| Formula | Space group | Functional | Remark | Result |
|---|---|---|---|---|
| Zr₅Ge₃ contact to aluminum arsenide (001) | - | ML-r2SCAN with HSE06 band edges | this method failed a lab check | electron barrier 0.74 eV |
| amorphous Hf75In25 oxide | - | ML-r2SCAN+rVV10 | a learned potential made the glass | formation energy -3.29 eV/atom |
| Ag₂Br₁₁K₂Mn₃Tl | I4̄ | ML-r2SCAN+U+rVV10 | - | hole mass 3.13 m_e |
| Fm3̄m titanium carbide (100) grown on Pnma antimony trisulfide (100) | - | ML-r2SCAN+rVV10 | this method failed a lab check | work of separation 0.49 J/m² |